These calculated values have been blurred a little, so none is exact.

According to approximate r2SCAN meta-GGA, the ε(-2/-3) − Ev for Lu on Hf's site next to a vacancy of O in monoclinic HfO2 (P21/c) (remark: at or just beyond a band edge in HSE06) equals about 5.1 eV.
Density functional theory with approximate HSE06 hybrid DFT puts the three-dimensional migration energy for Ga_i migration in CaF2 (Fm-3m, fluorite-type, q = +3) (remark: r2SCAN's barrier changed by -0.60 eV from the smaller supercell to the larger, so it may not be converged in the cell's size) at about 1.29 eV.
With the approximate HSE06+SOC functional, the CBO (second layer − the first layer) for GaSb/Al0.3125Ga0.6875Sb, (001) orientation, at the in-plane lattice constant of GaSb works out to -0.09 eV.
In approximate r²SCAN+rVV10 with HSE06 band edges, the VBO (film − the substrate) associated with TiO2(110) (P42/mnm) with a BaZnF4(010) (Cmc21) overlayer is about -2.13 eV.
We consider F as an interstitial at the interface of In0.25Ga0.75As on GaAs(001) (1.56×10¹⁴ per cm²), for which the approximate HSE06 hybrid DFT impurity transfer energy from bulk GaAs to bulk In0.25Ga0.75As is about -0.2 eV.
